RuMo2Se4 in No. 2, Ge_Se center, growth conditions giving the lowest defect formation energy by ML-r²SCAN with HSE06 band edges (remark: further charges may be stable) → energy of defect formation with the Fermi level at the gap centre 1.70 eV
Ga2GeO5 in No. 63, N_O center, growth conditions giving the lowest defect formation energy by ML-r²SCAN with HSE06 band edges (remark: further charges may be stable) → energy of defect formation with the Fermi level at the gap centre 2.45 eV